# ML estimates

Q: What does ML-r²SCAN give for Ta4CrSi3 [I4/mcm]?
A: The shear modulus is 125 GPa.

Task: estimate the ML-r²SCAN result for calcium hafnium chromium nitride (Ca₈Hf₃Cr₄N₉) [C2/m].
Answer: shear modulus 57 GPa

Q: What does ML-r2SCAN+rVV10 give for LiInW2O8 [P2/c]?
A: The shear modulus is 50 GPa.

Q: What does ML-r2SCAN+rVV10 give for palladium silver antimonide (Pd₂AgSb) [Pmma]?
A: The shear modulus is 30 GPa.

Task: estimate the ML-r²SCAN result for Ca₃Al₂TiSn₃O₁₃F₂ [P1̄].
Answer: shear modulus 66 GPa

Q: What does ML-r2SCAN+U give for rubidium niobium oxide (Rb₂Nb₂O₅) [P4/mmm]?
A: The shear modulus is 95 GPa.

Q: What does ML-r²SCAN give for intermetallic Sm₂Co₅Sn₂ [P1]?
A: The shear modulus is 37 GPa.

Q: What does ML-r²SCAN give for Sc3Rh2Si4 [Pmc21]?
A: The shear modulus is 76 GPa.